Values estimated by a neural network for materials that may not exist (not first-principles results):

* Y-Mg-Ni-Zn compound Y2MgNi4Zn3 (P-1): ML-r²SCAN ω_p 4.0 eV
* YZnSc2 (P4/mmm): ML-r²SCAN ω_p 3.1 eV